Predictions of a model fitted to DFT for known or invented materials (not simulated directly)

V$_{8}$Zn$_{7}$TePd$_{16}$ (P4/mmm) by ML-DFT (r2SCAN) → elastic constant (C66) 43.2 GPa
Ni$_{5}$Zn$_{2}$Sn (I4/mmm) by ML-DFT (r2SCAN) → elastic constant (C66) 80.7 GPa
La$_{8}$InGa$_{2}$ (P4/mmm) by ML-DFT (r2SCAN) → elastic constant (C66) 20.1 GPa
Sc$_{4}$SiON$_{2}$ (I4/mmm) by ML-DFT (r2SCAN) → elastic constant (C66) 121.8 GPa
H$_{6}$ZnGe (P4/mmm) by ML-DFT (r2SCAN) → elastic constant (C66) 12.5 GPa
BaGaH$_{5}$ (Pna2$_{1}$) by ML-DFT (r2SCAN) → elastic constant (C66) 17.5 GPa
SrLaGaSnH (P4mm) by ML-DFT (r2SCAN) → elastic constant (C66) 35.1 GPa
Cu$_{3}$Os$_{4}$Ge$_{4}$ (Pc) by ML-DFT (r2SCAN) → elastic constant (C66) 76.2 GPa
Y$_{3}$As$_{2}$Pd (P$\bar{1}$) by ML-r2SCAN+rVV10 → elastic constant (C66) 46.1 GPa
TlVAgHg$_{3}$Ru (P4/nmm) by ML-DFT (r2SCAN) → elastic constant (C66) 17.1 GPa
Hf$_{2}$MoSi$_{2}$ (P4/mbm) by ML-DFT (r2SCAN) → elastic constant (C66) 123.6 GPa
Rh$_{3}$AcO$_{6}$ (Cmmm) by ML-r2SCAN+U → elastic constant (C66) 83.2 GPa
HfMn$_{2}$Se (Cmcm) by ML-DFT (r2SCAN) → elastic constant (C66) 54.0 GPa
Ba$_{3}$MgNi$_{2}$O$_{9}$ (C2) by ML-r2SCAN+U → elastic constant (C66) 59.2 GPa
Ti2GaCu2Ni2B (Amm2) by ML-DFT (r2SCAN) → elastic constant (C66) 87.7 GPa
La$_{4}$SbAsSe$_{2}$ (Cm) by ML-r2SCAN+rVV10 → elastic constant (C66) 32.8 GPa
Ca$_{11}$Ru$_{6}$W$_{2}$ (Imm2) by ML-DFT (r2SCAN) → elastic constant (C66) 22.7 GPa
Na$_{4}$SnSe$_{4}$ (P$\bar{4}$2$_{1}$c) by ML-DFT (r2SCAN) → elastic constant (C66) 12.0 GPa
Ag$_{2}$CrAuF$_{6}$ (P$\bar{1}$) by ML-DFT (r2SCAN) → elastic constant (C66) 18.5 GPa
double perovskite Ca$_{3}$WO$_{6}$ by ML-DFT (r2SCAN) → elastic constant (C66) 76.8 GPa
Ca3Ti3Ir4Au4C (Immm) by ML-DFT (r2SCAN) → elastic constant (C66) 56.1 GPa
Zr$_{3}$MnAl$_{2}$Fe$_{3}$Ru$_{3}$ (P2$_{1}$/m) by ML-DFT (r2SCAN) → elastic constant (C66) 71.9 GPa
Ta$_{7}$VCuGeMo$_{2}$ (P4/mcc) by ML-DFT (r2SCAN) → elastic constant (C66) 78.7 GPa
Y$_{3}$Pd$_{2}$Ga (P4/mmm) by ML-DFT (r2SCAN) → elastic constant (C66) 37.8 GPa
SrIr4Si2 (Cmmm) by ML-DFT (r2SCAN) → elastic constant (C66) 120.2 GPa
MnPt$_{3}$O$_{6}$ (Cmmm) by ML-r2SCAN+U → elastic constant (C66) 115.9 GPa
Tb$_{6}$Co$_{2}$Sn (Immm) by ML-DFT (r2SCAN) → elastic constant (C66) 32.6 GPa
Ta$_{11}$In$_{4}$ (P2/m) by ML-DFT (r2SCAN) → elastic constant (C66) 78.8 GPa
CrCo$_{5}$Au$_{2}$ (I4/mmm) by ML-DFT (r2SCAN) → elastic constant (C66) 74.9 GPa
Ca$_{2}$MgGeBi (P4/mmm) by ML-DFT (r2SCAN) → elastic constant (C66) 31.2 GPa
MgLaNi4In2 (I-4m2) by ML-DFT (r2SCAN) → elastic constant (C66) 27.5 GPa
La$_{2}$ZnO$_{4}$ (P4$_{1}$) by ML-DFT (r2SCAN) → elastic constant (C66) 46.6 GPa